Surrogate-model predictions

rhombohedral YOF, C_i with charge 0 / surrogate r2SCAN / diffusion barrier 1.61 eV
CdTe (space group F-43m), 0 state of the interstitial Cr atom, zinc-blende / estimated r2SCAN / migration enthalpy 0.55 eV
4H-SiC, Ti interstitial [+4] / ML-HSE06 / rate-limiting migration barrier 2.29 eV
rutile TiO2, interstitial Ag atoms in charge state +3 / ML-predicted r2SCAN / migration barrier 0.7 eV
zinc-blende InP, Ru_i in charge state +2 / surrogate r2SCAN / energy barrier for diffusion (excluding formation) 1.37 eV
C, Ca_C–V_C complex in charge state -4, diamond-cubic / ML-predicted r2SCAN / migration barrier 7.79 eV
monoclinic HfO2, I_O bound to a nearest-neighbour O vacancy, q = +3 / estimated r2SCAN / migration barrier 2.68 eV
TaN (space group P-6m2), vacancy-mediated cobalt diffusion, WC-type, on N's site, paired with a vacancy of N / ML-r2SCAN / energy barrier for diffusion (excluding formation) 4.66 eV
Ga2O3 (space group C2/m), As(i) [-1], β-phase / estimated r2SCAN / migration enthalpy 0.5 eV
ZnO (space group P63mc), -1 state of O-site N with an adjacent O vacancy, wurtzite / surrogate HSE06 / hopping barrier for long-range diffusion 2.92 eV
orthorhombic Si2N2O, Mn_i^+1 / ML-r2SCAN / energy barrier for diffusion (excluding formation) 0.36 eV
hafnon, HfSiO4, P atom at an interstitial site, q = +1 / surrogate r2SCAN / long-range migration barrier 1.11 eV
garnet Y3Al5O12, I_O + V_O complex carrying total charge +1 / ML-HSE06 / migration energy 3.76 eV
zinc-blende ZnSe, interstitial Ti carrying total charge +1 / ML-predicted r2SCAN / long-range migration barrier 1.31 eV
zinc-blende ZnTe, Ti atom at an interstitial site with charge +3 / ML-predicted r2SCAN / diffusion barrier 1.4 eV
BAs, diffusing Se interstitials, q = +1, zinc-blende / ML-estimated HSE06 / migration barrier 1.67 eV
Al2O3 (space group C2/m), W_Al + V_Al complex in the 0 charge state, θ-phase / ML-estimated HSE06 / energy barrier for diffusion (excluding formation) 3.07 eV
InGaZnO4 (space group P2/m), He_i carrying total charge +2, ordered crystalline / estimated r2SCAN / migration energy 1.18 eV
cuprite Cu2O, 0 state of interstitial Fe / ML-r2SCAN / migration enthalpy 0.55 eV
rutile GeO2, +5 state of the interstitial Bi atom / estimated r2SCAN / activation energy for migration 1.93 eV
ZrO2 (space group P42/nmc), Si migration by the vacancy mechanism, tetragonal, on O's site, paired with a vacancy of O, charge 0 / ML-predicted r2SCAN / hopping barrier for long-range diffusion 2.82 eV
LiTaO3 (space group R3c), As interstitial carrying total charge +3, rhombohedral / estimated HSE06 / kinetic barrier to long-range diffusion 1.86 eV
Co (space group P63/mmc), B_Co-V_Co pair, hcp / ML-estimated r2SCAN / kinetic barrier to long-range diffusion 0.76 eV
LaAlO3, Cr atom at an interstitial site, q = +3, rhombohedral / surrogate HSE06 / migration barrier 2.26 eV
WS2 (space group P63/mmc), mobile interstitial Ga, q = +1, bulk 2H / ML-estimated r2SCAN / hopping barrier for long-range diffusion 1.3 eV
GaN, Mn_Ga–V_Ga complex in charge state -2, wurtzite / ML-predicted r2SCAN / energy barrier for diffusion (excluding formation) 2.35 eV
Ge (space group Fd-3m), P in interstitial configuration in charge state 0, diamond-cubic / ML-r2SCAN / long-range migration barrier 0.46 eV
fluorite CaF2, +2 state of diffusing Si interstitials / surrogate HSE06 / migration barrier 1.72 eV
zinc-blende AlAs, Nb(i)^-1 / ML-predicted HSE06 / rate-limiting migration barrier 1.7 eV
rock-salt MgO, As_int [+5] / ML-estimated r2SCAN / long-range migration barrier 3.11 eV
bulk 2H-WSe2, diffusing Ge interstitials [+2] / ML-estimated r2SCAN / migration barrier 1.4 eV
W (space group Im-3m), Te hopping via vacancies, bcc, on W's site, paired with a vacancy of W / surrogate r2SCAN / migration energy 2.33 eV